Output of a DFT surrogate for real and hypothetical materials:

1. Ce₄Te₂Se₃ (Cmce): ML-r2SCAN+rVV10 width of the hyperbolic region 0.000 eV
2. In₆Pd₅Rh (Cmmm): ML-r2SCAN width of the hyperbolic region 0.000 eV
3. MgZr2GeC (Pnma): ML-r2SCAN width of the hyperbolic region 0.000 eV
4. NiCoFe₂ (Pmn2₁): ML-r2SCAN width of the hyperbolic region 0.000 eV
5. ZrPd2Zn2 (I4/mmm): ML-r2SCAN width of the hyperbolic region 0.000 eV
6. NAgAl2 (R-3m): ML-r2SCAN width of the hyperbolic region 0.155 eV
7. Cu₅ZnBa₃Ge₄P₂ (Amm2): ML-r2SCAN width of the hyperbolic region 0.003 eV
8. P3Rh2Ga3Au (P-62m): ML-r2SCAN width of the hyperbolic region 0.000 eV
9. Ir₂Cu₃Ti₃Zr₂ (I4₁/amd): ML-r2SCAN width of the hyperbolic region 0.000 eV
10. GaRh₂YSe (P4/nmm): ML-r2SCAN width of the hyperbolic region 0.000 eV
11. PdHf₂Ge₃ (I4/m): ML-r2SCAN width of the hyperbolic region 0.000 eV
12. Ta₂ZrSi (Pnma): ML-r2SCAN width of the hyperbolic region 0.000 eV
13. Th2Ag4Ge3Sb (P-4m2): ML-r2SCAN width of the hyperbolic region 0.000 eV
14. Ir₃AlSc₃Sr (R-3m): ML-r2SCAN width of the hyperbolic region 0.000 eV
15. MnBaGe₄ (Immm): ML-r2SCAN width of the hyperbolic region 0.000 eV
16. Ni₂TiP₂ (P-3m1): ML-r2SCAN width of the hyperbolic region 0.000 eV
17. CuPd₂S₆ (C2/m): ML-r2SCAN+rVV10 width of the hyperbolic region 0.001 eV
18. LaY2Zr7InRh9 (R-3m): ML-r2SCAN width of the hyperbolic region 0.000 eV
19. In3AsTe2 (Immm): ML-r2SCAN+rVV10 width of the hyperbolic region 0.000 eV
20. Sr2PdTiSn4 (Amm2): ML-r2SCAN width of the hyperbolic region 0.000 eV
21. InMg₆Y₂ (C2/m): ML-r2SCAN width of the hyperbolic region 0.000 eV
22. Ti₂O₂Cu₂InGa (P-4m2): ML-r2SCAN width of the hyperbolic region 0.002 eV
23. Sr₂SbO₄ (I4/mmm): ML-r2SCAN width of the hyperbolic region 1.089 eV
24. PbZn₅Ni₂ (Cmcm): ML-r2SCAN width of the hyperbolic region 0.000 eV